Rough figures, taken from calculations and perturbed at random

Q: What does approximate HSE06 give for a complex of the Al-on-Sc substitution and substitutional F on the O site at nearest-neighbour separation in cubic Sc2O3 [Ia-3]?
A: The location of ε(+1/0) above the valence band edge is 5.47 eV.

Task: estimate the approximate HSE06 result for S on the O site in beta-Ga2O3.
Answer: transition level above valence band (+2/0) 2.02 eV

Task: estimate the approximate HSE06 result for the N_O-Y_Hf complex in monoclinic HfO2 [P21/c] (remark: the host may rearrange around N_O–Y_Hf(+5); N_O–Y_Hf(+5) may not be converged).
Answer: +5/+4 charge-state transition energy above the VBM 0.54 eV

Task: estimate the approximate HSE06 result for interstitial C next to interstitial C in 4H-SiC.
Answer: transition level above valence band (+1/0) 0.64 eV

Q: What does approximate HSE06 give for Ga occupying one Al site with Mg on the Al sublattice as its nearest neighbour in θ-Al2O3?
A: The thermodynamic 0/-1 level above the valence band is 0.79 eV.

Q: What does approximate HSE06 give for a vacancy on the Zn sublattice as a nearest neighbour of N substituting for Te in zinc-blende ZnTe (remark: N_Te–v_Zn(+2) can rearrange into a lower defect; the host may rearrange around N_Te–v_Zn(+2); N_Te–v_Zn(+1) can rearrange into a lower defect; the host may rearrange around N_Te–v_Zn(+1); N_Te–v_Zn can rearrange into a lower defect)?
A: The transition level above valence band (+2/+1) is -0.73 eV.

Task: estimate the approximate HSE06 result for a vacant Ga site with the B_Ga substitutional defect as its nearest neighbour in zinc-blende GaAs [F-43m] (remark: B_Ga–v_Ga can rearrange into a lower defect).
Answer: transition level above valence band (-1/-2) 0.63 eV

Q: What does approximate HSE06 give for Mg on Zn's site next to a vacancy of Ga in InGaZnO4 [P2/m] (an ordered alloy) (remark: the host may rearrange around Mg_Zn–v_Ga(0))?
A: The (0/-3) level measured from the valence band maximum is 2.11 eV.

Q: What does approximate HSE06 give for substitutional germanium on the zirconium sublattice next to an oxygen interstitial in monoclinic ZrO2?
A: The transition level for -2/-4 relative to the VBM is 4.29 eV.

Task: estimate the approximate HSE06 result for S at a site normally held by O adjacent to an extra Cu atom between lattice sites in α-quartz SiO2 [P3221] (remark: the host may rearrange around S_O–Cu_i(-1)).
Answer: transition level above valence band (+1/-1) 6.2 eV

Q: What does approximate HSE06 give for the nearest-neighbour configuration of interstitial H and a vacant O site in argutite (GeO2) (remark: the atom fills the vacancy; at or just beyond a band edge in HSE06)?
A: The thermodynamic +1/-1 level above the valence band is 4.4 eV.

Task: estimate the approximate HSE06 result for the C_S-F_S complex in 2H-MoS2 [P63/mmc].
Answer: E(0/-1) − E_VBM 0.69 eV

Task: estimate the approximate HSE06 result for a vacancy left by a missing Si atom as a nearest neighbour of one O atom in an interstitial position in beta-Si3N4 (remark: v_Si–O_i(0) can rearrange into a lower defect; v_Si–O_i(-1) can rearrange into a lower defect; v_Si–O_i can rearrange into a lower defect).
Answer: 0/-1 ionization level above the VBM 1.27 eV

Q: What does approximate HSE06 give for the In_Ge-V_Ge complex in diamond-cubic Ge?
A: The 0/-1 charge-state transition energy above the VBM is -0.23 eV.

Task: estimate the approximate HSE06 result for Ga on Hf's site next to W on Hf's site in HfZrO4 [Pc] (an ordered alloy) (remark: some electrons of Ga_Hf–W_Hf(-4) may be the host's own; a level of Ga_Hf–W_Hf may be missing).
Answer: ε(-2/-4) − E_V 4.92 eV

Q: What does approximate HSE06 give for nitrogen on the oxygen site paired with yttrium replacing a hafnium atom in zircon-type HfSiO4?
A: The energy of the -1/-2 transition above the valence band top is 2.66 eV.